Surrogate-model predictions

ML-estimated DFT-HSE06 predicts that Be on Hf's site next to Y on Hf's site in monoclinic HfO2 in P21/c (remark: shallow levels aren't counted) has a (0/1-) charge transition level below the CBM of 4.71 eV.

estimated DFT-HSE06 predicts that phosphorus at the gallium position neighboring an interstitial fluorine atom (P_Ga–Fᵢ) in zinc-blende GaAs in No. 216 has an Eb for neutral defects (isolated defects minus complex) of 1.32 eV.

ML-predicted DFT-HSE06 gives oxygen at the carbon position neighboring an interstitial nickel atom (O_C–Niᵢ) in beta-SiC an Eb for EF = Ev + Eg/2 (isolated defects minus complex) of 0.44 eV.

ML-predicted DFT-HSE06 gives oxygen at the nitrogen position neighboring tellurium at the nitrogen position (ON–TeN) in wurtzite AlN in No. 186 (remark: shallow levels aren't counted) a (2+/0) charge transition level below the CBM of 1.36 eV.